tetragonal Ga₂AsP(001) [zincblende (100)] covered by cubic SrHg(100) was studied in ML-r2SCAN+rVV10 (remark: this method failed a lab check), where its work of separation W_sep equals 1.64 J/m². rutile CoF₂(100) covered by rutile RuO₂(110) was studied in ML-r2SCAN+rVV10 (remark: this method failed a lab check), where its work of separation W_sep equals 1.76 J/m². Within ML-r2SCAN+rVV10, P4/nmm HfSiS(001) on Fm-3m Ba2MgWO6(100) (remark: this method failed a lab check) is found to have a work of separation W_sep of 0.66 J/m². cubic AlP(110) covered by orthorhombic Sb₂Se₃(101) was studied in ML-r2SCAN+rVV10 (remark: this method failed a lab check), where its work of separation W_sep equals 0.52 J/m². Within ML-r2SCAN+rVV10, HfMo₂O₈(201̄) [C2/c] covered by hexagonal LaSeF(0001) (remark: this method failed a lab check) is found to have a work of separation W_sep of 0.86 J/m². bcc V(110) covered by hexagonal YGa₂(0001) was studied in ML-r2SCAN+rVV10 (remark: this method failed a lab check), where its work of separation W_sep equals 3.88 J/m². P-3m1 CaCd2As2(10-11) on P4/nmm LaOF(001) was studied in ML-r2SCAN+rVV10 (remark: this method failed a lab check), where its work of separation W_sep equals 0.79 J/m². Within ML-r2SCAN+rVV10, trigonal HfS₂(0001) covered by orthorhombic BiTi₈O₇(010) (remark: this method failed a lab check) is found to have a work of separation W_sep of 0.93 J/m². Within ML-r2SCAN+rVV10, Pm-3m TlBr(100) on Fddd Ag2SO4(001) (remark: this method failed a lab check) is found to have a work of separation W_sep of 0.46 J/m². Within ML-r2SCAN+rVV10, rhombohedral AlF₃(0001) covered by hexagonal NiAs(101̄0) (remark: this method failed a lab check) is found to have a work of separation W_sep of 0.38 J/m². Within ML-r2SCAN+rVV10, NaCl-type LuN(100) covered by fcc Au(111), fit 2 (remark: this method failed a lab check) is found to have a work of separation W_sep of 1.46 J/m². tetragonal ThOTe(001) covered by orthorhombic ZrPtGe(100) was studied in ML-r2SCAN+rVV10 (remark: this method failed a lab check), where its work of separation W_sep equals 1.56 J/m². orthorhombic FeSe₂(101) covered by hexagonal LiO(101̄0) was studied in ML-r2SCAN+rVV10 (remark: this method failed a lab check), where its work of separation W_sep equals 0.38 J/m². P63/mmc MoTe2(0001) on P-31m Ta2N(10-10) was studied in ML-r2SCAN+rVV10 (remark: this method failed a lab check), where its work of separation W_sep equals 1.37 J/m². cubic CdS(110) covered by rhombohedral CaCN₂(011̄2) was studied in ML-r2SCAN+rVV10 (remark: this method failed a lab check), where its work of separation W_sep equals 0.58 J/m². Within ML-r2SCAN+rVV10, tetragonal Zr₃Ge(110) covered by hexagonal Co(0001) (remark: this method failed a lab check) is found to have a work of separation W_sep of 4.00 J/m².